Estimated by a model fitted to DFT

3C-SiC in F-43m, Cl_C-H_i complex by ML-HSE06 → fixed-charge binding energy (q = +4) -0.98 eV
HfO2 in Pca21, substitutional Al on the Hf site immediately neighbouring the Hf vacancy by ML-predicted HSE06 → reaction energy gain for Al_Hf(-1) + v_Hf(-4) → Al_Hf–v_Hf(-5) -0.02 eV
HfZrO4 in Pc, Al on Zr's site next to Zn on Zr's site, an ordered alloy by estimated HSE06 → binding energy, neutral complex from neutral partners 1.17 eV
monoclinic ZrO2, Ba_Zr-Cu_i pair by ML-estimated HSE06 → energy gain upon Ba_Zr(+1) + Cu_i(+2) → Ba_Zr–Cu_i(+3) -0.08 eV
wurtzite GaN, W in place of one Ga atom paired with a H atom at an interstitial site by estimated HSE06 → charge-conserving binding energy for W_Ga(+1) + H_i(-1) → W_Ga–H_i(0) 1.39 eV
wurtzite AlN, In on the Al site paired with a S atom occupying a N site by ML-predicted HSE06 → binding energy (positive if they attract) (In_Al(0) + S_N(0) → In_Al–S_N(0)) 0.2 eV
zinc-blende ZnS, single Si atom replacing S and the W_Zn substitutional defect side by side by ML-estimated HSE06 → stabilization energy of the pair in Si_S(-2) + W_Zn(+1) → Si_S–W_Zn(-1) 1.88 eV
low quartz (SiO2), V_Si-K_i pair by ML-estimated HSE06 → binding energy (positive if they attract) (v_Si(-4) + K_i(+1) → v_Si–K_i(-3)) 5.21 eV
bixbyite In2O3, Be on In's site next to a vacancy of O by estimated HSE06 → association energy for Be_In(-1) + v_O(+2) → Be_In–v_O(+1) 1.74 eV
cubic diamond (C), Bi on C's site next to interstitial Li by ML-HSE06 → binding energy of the +2 complex -0.31 eV
rutile GeO2, nearest-neighbour pair of one Ba atom in place of a host Ge atom and a single Hf atom replacing Ge by ML-HSE06 → binding energy of the complex formed via Ba_Ge(-2) + Hf_Ge(0) → Ba_Ge–Hf_Ge(-2) 0.21 eV
silicon, As on the Si sublattice immediately neighbouring the Be interstitial by surrogate HSE06 → association energy for As_Si(+1) + Be_i(0) → As_Si–Be_i(+1) 0.29 eV
β-Si3N4, single N vacancy in the first coordination shell of Ga substituting for Si by surrogate HSE06 → binding energy of the -1 complex 0.99 eV
α-Al2O3, Ge on Al's site next to interstitial Cl by surrogate HSE06 → binding energy at E_F = mid-gap 0.43 eV
germanium, In on Ge's site next to Pd on Ge's site by ML-HSE06 → binding energy at E_F = the valence band's top 0.7 eV
zinc-blende GaAs in F-43m, complex of the C_As substitutional defect and In on the Ga sublattice at nearest-neighbour separation by ML-predicted HSE06 → pair binding energy for a Fermi level at the conduction band's bottom 0.07 eV